# A fitted model's guesses for real and hypothetical materials

a ZrMn2Ge4O12(21-1) slab (P4/nbm) (from the bulk band edges) was studied in ML-r2SCAN+U, where its E_vac − E_VBM equals 6.27 eV. Within ML-r2SCAN, a Nb2SrO6(011) slab (C222_1) (from the bulk band edges) is found to have an E_vac − E_VBM of 7.20 eV. Within ML-HSE06, a Li8Zn4Cu2H13C26N3(100) slab (C2/c) (from the bulk band edges) is found to have an E_vac − E_VBM of 4.49 eV. The (001) surface of Li2Mn2C12O12·2H2O (P21/c) (from the bulk band edges) was studied in ML-r2SCAN, where its E_vac − E_VBM equals 5.66 eV. Within ML-r2SCAN+U, a MoNiLaKO6(001) slab (P2_1/m) (from the bulk band edges) is found to have an E_vac − E_VBM of 4.77 eV. Within ML-HSE06, a CrSr2O5(001) slab (C2/m) (from the bulk band edges) is found to have an E_vac − E_VBM of 6.42 eV. Within ML-r2SCAN+rVV10, a Ga2Cs2Te5(11-1) slab (C2/c) (from the bulk band edges) is found to have an E_vac − E_VBM of 4.41 eV. a RuSn7O16(0001) slab (R-3) (from the bulk band edges) was studied in ML-HSE06, where its E_vac − E_VBM equals 7.88 eV.